# Surrogate-model predictions for real and hypothetical materials (not simulated directly)

We ran ML-r²SCAN+rVV10 shifted to the HSE06 gap on Ba2InBi2F (P42/mcm) and found that its ideal solar cell efficiency for a 0.5 μm thick absorber with direct absorption only is 7.6 %.

When Be2 Mg1 Se4 Zn1 (#166) is calculated with ML-r²SCAN+rVV10 shifted to the HSE06 gap, the ideal solar cell efficiency for a 0.5 μm thick absorber with direct absorption only is 2.4 %.

We ran ML-r²SCAN shifted to the HSE06 gap on Al1 B7 Nb8 O32 (#121) and found that its ideal solar cell efficiency for a 0.5 μm thick absorber with direct absorption only is 0.1 %.

When O12 Sb2 Zn7 (#74) is calculated with ML-r²SCAN shifted to the HSE06 gap, the ideal solar cell efficiency for a 0.5 μm thick absorber with direct absorption only is 2.2 %.

We ran ML-r²SCAN+rVV10 shifted to the HSE06 gap on C32H24N2O8Sb2 (#12) and found that its ideal solar cell efficiency for a 0.5 μm thick absorber with direct absorption only is 1.9 %.

We ran ML-r²SCAN+rVV10 shifted to the HSE06 gap on ThTeH13C11Cl3 (#156) and found that its ideal solar cell efficiency for a 0.5 μm thick absorber with direct absorption only is 1.4 %.

When Ga4 Na2 O16 Si4 Sr1 (#45) is calculated with ML-r²SCAN shifted to the HSE06 gap, the ideal solar cell efficiency for a 0.5 μm thick absorber with direct absorption only is 0.0 %.

We ran ML-r²SCAN shifted to the HSE06 gap on Cl1 F6 Rb3 Re1 (#173) and found that its ideal solar cell efficiency for a 0.5 μm thick absorber with direct absorption only is 0.1 %.

When Al2 F9 Mo1 (#164) is calculated with ML-r²SCAN+U shifted to the HSE06 gap, the ideal solar cell efficiency for a 0.5 μm thick absorber with direct absorption only is 0.1 %.

When Ba1 Br3 Rb1 (#62) is calculated with ML-r²SCAN+rVV10 shifted to the HSE06 gap, the ideal solar cell efficiency for a 0.5 μm thick absorber with direct absorption only is 0.0 %.

When Te18Br12 (P21/c) is calculated with ML-r²SCAN+rVV10 shifted to the HSE06 gap, the ideal solar cell efficiency for a 0.5 μm thick absorber with direct absorption only is 24.2 %.

We ran ML-r²SCAN+rVV10 shifted to the HSE06 gap on Al2 Ge1 P3 (#12) and found that its ideal solar cell efficiency for a 0.5 μm thick absorber with direct absorption only is 11.5 %.